Approximate values from a learned model (not calculations)

Within ML-r2SCAN+rVV10, the Ba6Ni3TeS2O18 (10-2) surface [P2_1/c] is found to have an ionization potential of 4.20 eV.

Y4C4Pd [P-1] was studied in ML-r2SCAN+rVV10, where its formation energy equals -0.51 eV per atom.

Within ML-DFT (r2SCAN), the BaZnSn (11-23) surface [P6_3/mmc] is found to have a work function of 3.14 eV.

Within ML-r2SCAN+rVV10, a two-layer NiInGaS4 slab (remark: this method failed a lab check) is found to have a work of separation of 0.326 J/m².